ML estimates for real and hypothetical materials.

Calculations on Rb2PS3 (C2/m, monoclinic) with ML-r2SCAN+rVV10 yield a shear modulus of 9 GPa.

With ML-r2SCAN, we obtain for Sr2MgAu2 (C2/m) a shear modulus of 16 GPa.

With ML-r2SCAN, we obtain for Co2Cu2In (P-3m1) a shear modulus of 49 GPa.

Calculations on Ba2AlRuO6 (R-3m, rhombohedral) with ML-r2SCAN+rVV10 yield a shear modulus of 71 GPa.

Calculations on Ti5Ru2 (C2/c) with ML-r2SCAN yield a shear modulus of 57 GPa.

With ML-LDA, we obtain for Y6AuBi2 (P-62m, hexagonal) a shear modulus of 33 GPa.

With ML-r2SCAN, we obtain for Y2Ta5Ru3Ir3Al2Sn3 (C2) a shear modulus of 82 GPa.

Calculations on Li6AlBr2Cl7 (Fdd2) with ML-r2SCAN yield a shear modulus of 11 GPa.

Calculations on Ti4Nb3In (P4/mmm, tetragonal) with ML-r2SCAN yield a shear modulus of 39 GPa.

Calculations on Ti4ZnGaN2 (P-6m2, hexagonal) with ML-r2SCAN yield a shear modulus of 112 GPa.

With ML-r2SCAN, we obtain for AgMnO4 (silver permanganate) (I41/a, tetragonal) a shear modulus of 16 GPa.

With ML-r2SCAN+U, we obtain for CsCdPO4 (cesium cadmium phosphate) (P21, monoclinic) a shear modulus of 14 GPa.

With ML-r2SCAN, we obtain for Tl2W2O7 (Pm) a shear modulus of 32 GPa.

With ML-r2SCAN, we obtain for BaZn2WN4 (P3121, trigonal) a shear modulus of 62 GPa.

With ML-r2SCAN, we obtain for Nb6In3Ga3Co3Mo (P1) a shear modulus of 76 GPa.

Calculations on RuCu2Zn3 (P4/mmm, tetragonal) with ML-r2SCAN yield a shear modulus of 61 GPa.